Estimated by a model fitted to DFT

We ran surrogate r²SCAN+rVV10 on Pm-3m HoRh(110) on Cmcm YGe(111) and found that its work of separation is 2.46 J/m².

When cubic LaMg(110) on top of tetragonal NbP(001) is calculated with surrogate r²SCAN+rVV10, the work of separation is 3.31 J/m².

We ran surrogate r²SCAN+rVV10 on orthorhombic BaCl2(100) on top of trirutile ZnSb2O6(100) and found that its work of separation is 0.84 J/m².

When tetragonal Ta2Si(211) on top of fcc Pt(110) is calculated with surrogate r²SCAN+rVV10, the work of separation is 5.38 J/m².

When monoclinic MoO2(010) on top of orthorhombic TiGe2(010) is calculated with surrogate r²SCAN+rVV10, the work of separation is 2.02 J/m².

When tetragonal WSi2(110) on top of rhombohedral SnSb2Te4(0001) is calculated with surrogate r²SCAN+rVV10 (remark: this method failed a lab check: work of separation), the work of separation is 1.55 J/m².

When AlB2-type YSi2(11-20) on top of hexagonal CdS(10-10) is calculated with surrogate r²SCAN+rVV10 (remark: this method failed a lab check: work of separation), the work of separation is 0.93 J/m².

We ran surrogate r²SCAN+rVV10 on orthorhombic Mo2C(111) on top of fcc Ni(100) and found that its work of separation is 4.31 J/m².

When L12 NbIr3(100) on top of c-BN(100) is calculated with surrogate r²SCAN+rVV10 (remark: this method failed a lab check: work of separation), the work of separation is 3.69 J/m².

We ran surrogate r²SCAN+rVV10 on the Sr(111)/NbN(110) (rock salt type) interface (remark: this method has passed no lab check, and failed one on pairs that react) and found that its work of separation is 2.41 J/m².

When hexagonal VB2(10-11) on top of cubic ScSe(100) is calculated with surrogate r²SCAN+rVV10, the work of separation is 1.89 J/m².

When orthorhombic CaCl2(110) on top of antifluorite Mg2Si(110) is calculated with surrogate r²SCAN+rVV10, the work of separation is 0.51 J/m².

We ran surrogate r²SCAN+rVV10 on I4/mcm Ir3Si(101) on R-3c Ga2O3(10-11) (remark: this method failed a lab check: work of separation) and found that its work of separation is 2.33 J/m².

When I-42d CuBSe2(101) on F-43m ZnSe(110) is calculated with surrogate r²SCAN+rVV10, the work of separation is 0.65 J/m².

We ran surrogate r²SCAN+rVV10 on I-42m Zr3GeO8(001) on P42/mcm AgTaF6(001) and found that its work of separation is 0.65 J/m².

We ran surrogate r²SCAN+rVV10 on hexagonal Ti(10-11) on top of cubic MgAu(110) and found that its work of separation is 2.92 J/m².

We ran surrogate r²SCAN+rVV10 on fluorite-type PrH2(111) on top of fcc Au(111) and found that its work of separation is 2.1 J/m².

We ran surrogate r²SCAN+rVV10 on cubic LaRu2(111) on top of cubic ZrIr3(111) and found that its work of separation is 3.9 J/m².

When cubic CoGa(110) on top of cubic TiIr3(110) is calculated with surrogate r²SCAN+rVV10, the work of separation is 4.72 J/m².

When L12 NbRh3(110) on top of rock-salt KI(100) is calculated with surrogate r²SCAN+rVV10 (remark: this method failed a lab check: work of separation), the work of separation is 0.85 J/m².

We ran surrogate r²SCAN+rVV10 on orthorhombic Zr2Se(100) on top of cubic LuMg(110) and found that its work of separation is 1.93 J/m².

When Pm-3m YbHg(111) on R-3c Fe2O3(0001) is calculated with surrogate r²SCAN+rVV10 (remark: this method failed a lab check: work of separation), the work of separation is 3.17 J/m².

We ran surrogate r²SCAN+rVV10 on α-GaGeTe(0001) on top of Ruddlesden-Popper Ba2ZrS4(001) and found that its work of separation is 0.28 J/m².

When the Ir(111)/RuB2(210) (ruthenium diboride type) interface is calculated with surrogate r²SCAN+rVV10 (remark: this method has passed no lab check, and failed one on pairs that react), the work of separation is 4.1 J/m².

When cubic MgPd(110) on top of bcc Ra(100) is calculated with surrogate r²SCAN+rVV10, the work of separation is 1.23 J/m².

When hexagonal Tb(0001) on top of orthorhombic Ir3Si4(100) is calculated with surrogate r²SCAN+rVV10, the work of separation is 4.06 J/m².

When tetragonal TaO2(110) on top of tetragonal BaWO4(101) is calculated with surrogate r²SCAN+rVV10 (remark: this method failed a lab check: work of separation), the work of separation is 1.11 J/m².

When P63/mmc Zn(10-10) on P63mc BeO(10-10) is calculated with surrogate r²SCAN+rVV10 (remark: this method failed a lab check: work of separation), the work of separation is 0.57 J/m².

When Fm-3m Ni(100) on Pm-3m CoGa(110) is calculated with surrogate r²SCAN+rVV10, the work of separation is 4.01 J/m².

We ran surrogate r²SCAN+rVV10 on 1T-PdTe2(0001) on top of cubic DyH2(111) and found that its work of separation is 1.47 J/m².

We ran surrogate r²SCAN+rVV10 on monoclinic Pt6Si5(001) on top of orthorhombic PdSe2(001) (remark: this method failed a lab check: work of separation) and found that its work of separation is 1.1 J/m².

We ran surrogate r²SCAN+rVV10 on Fm-3m LaBi(100) on Fm-3m LaSe(100) and found that its work of separation is 0.8 J/m².